Estimated by a model fitted to DFT

Fm-3m HfB12(100) on P6/mmm LaCu2(0001) by estimated r²SCAN+rVV10 → separation work 3.44 J/m^2
film of V(110) on In2O3(110) by estimated r²SCAN+rVV10 (remark: this method failed a lab check: work of separation) → separation work 3.89 J/m^2
C2/m TaSb2(001) on Fm-3m NaCl(100) by estimated r²SCAN+rVV10 (remark: this method failed a lab check: work of separation) → separation work 0.24 J/m^2
Fm-3m Pb(100) on Ibam Ba2ZnBi2(010) by estimated r²SCAN+rVV10 (remark: this method failed a lab check: work of separation) → separation work 0.71 J/m^2
P4/mmm TiAlN2(001) [rock salt (100)] on I-4 ZnIn2Se4(001) by estimated r²SCAN+rVV10 (remark: this method failed a lab check: work of separation) → separation work 1.73 J/m^2
P63/mmc Ti2GaC(0001) on Fd-3m Ge(111) by estimated r²SCAN+rVV10 (remark: this method failed a lab check: work of separation) → separation work 3.4 J/m^2
film of HfGe2(001) on TaN(10-11) [P-6m2] by estimated r²SCAN+rVV10 → separation work 3.45 J/m^2
film of YRh2(100) on TiO2(112) [I41/amd] by estimated r²SCAN+rVV10 (remark: this method failed a lab check: work of separation) → separation work 2.25 J/m^2
P42/mnm SnO2(100) on F-43m GaP(110) by estimated r²SCAN+rVV10 → separation work 1.31 J/m^2
Pm-3m NdCd(110) on C2/m Ni3Sn4(001) by estimated r²SCAN+rVV10 → separation work 2.14 J/m^2
film of MgCu2(100) on Ag2BaSnS4(001) by estimated r²SCAN+rVV10 (remark: this method failed a lab check: work of separation) → separation work 1.71 J/m^2
Pm-3m ZrRh3(111) on Fm-3m LiF(100) by estimated r²SCAN+rVV10 (remark: this method failed a lab check: work of separation) → separation work 0.68 J/m^2
film of NdSe(100) on PrCd(100) by estimated r²SCAN+rVV10 → separation work 1.38 J/m^2
film of Cu3Sn(100) on CoSi2(111) by estimated r²SCAN+rVV10 → separation work 2.4 J/m^2
film of ZnSiAs2(100) on Ga2AsP(001) [zincblende (100)] by estimated r²SCAN+rVV10 → separation work 0.83 J/m^2
Pnnm NiSb2(010) on Pnma LaYO3(110) by estimated r²SCAN+rVV10 (remark: this method failed a lab check: work of separation) → separation work 0.81 J/m^2